NdPdP2 (Pnma, #62) by ML-DFT-r2SCAN -> E_f -1.08 eV/atom
(10-12)-oriented Tl2SnTm2S6 surface (P-3, #147) by ML-DFT-r2SCAN -> surface formation energy 0.36 J m-2
AcMn2Si2 (I4/mmm, #139) by ML-DFT-r2SCAN -> predicted band-gap energy 0.00 eV
(001)-oriented Sr2TaAlZn7Ru3 surface (P4/mmm, #123) by ML-DFT-r2SCAN -> work function 2.31 eV
amorphous Si-Ga-B-O (cation ratio Si:Ga:B = 59:29:12) by ML-DFT-r2SCAN (remark: a learned potential made the glass) -> static relative permittivity 5.12
P42/mbc PdSe(001) on Fd-3m Co3O4(100) by ML-r2SCAN+rVV10 with HSE06 band edges -> valence band discontinuity ΔEv (positive if higher in PdSe) 1.12 eV
(011)-oriented MnW2F12 surface (P-1, #2), from the bulk band edges by ML-r2SCAN+U+rVV10 -> ionization potential 7.56 eV
Mg4Be3Zn9Te16 (P-1, #2) by ML-TASK -> predicted band-gap energy 3.13 eV